Output of a DFT surrogate for known or invented materials.

TaNa<sub>2</sub>CsSe<sub>4</sub> (space group Ama2, No. 40) | ML-DD-RSH-CAM with spin-orbit coupling | estimated VBM–CBM gap: 4.0 eV
TiFe<sub>2</sub>Ba<sub>3</sub>O<sub>8</sub> (space group Ama2, No. 40) | ML-HSE06 hybrid DFT | estimated VBM–CBM gap: 3.3 eV
TiPt3Te8 (space group C2/m) | ML-HSE06 hybrid DFT | estimated VBM–CBM gap: 0.0 eV
Fe<sub>5</sub>Ta<sub>6</sub>Cs<sub>2</sub>Se<sub>18</sub>O<sub>8</sub> (space group P3, No. 143) | ML-HSE06 hybrid DFT | estimated VBM–CBM gap: 0.8 eV
Tl<sub>2</sub>Si<sub>4</sub>O<sub>9</sub> (space group C2/m, No. 12) | ML-HSE06 hybrid DFT | estimated VBM–CBM gap: 4.5 eV
In<sub>3</sub>Ca<sub>2</sub>Li<sub>4</sub>Na<sub>6</sub>Cl<sub>23</sub> (space group P2, No. 3) | ML-HSE06 hybrid DFT | estimated VBM–CBM gap: 5.0 eV
FrBiC<sub>2</sub>O<sub>6</sub> (space group P2<sub>1</sub>, No. 4) | ML-HSE06 hybrid DFT | estimated VBM–CBM gap: 5.4 eV
MoBaO<sub>4</sub> (space group I4<sub>1</sub>/a, No. 88) | ML-HSE06 hybrid DFT | estimated VBM–CBM gap: 5.7 eV